Rough figures, taken from calculations and perturbed at random

At the approximate HSE06 level, nitrogen in an interstitial position neighboring a niobium dopant on a hafnium site in m-HfO2 (remark: Nb_Hf–N_i(-3) can rearrange into a lower defect; Nb_Hf–N_i can rearrange into a lower defect; N_i(-3) can rearrange into a lower defect; the host may rearrange around N_i(-3); N_i can rearrange into a lower defect) shows a binding energy (> 0 is attractive) for Nb_Hf[0] + N_i[−3] ⇌ (Nb_Hf–N_i)[−3] of 0.35 eV.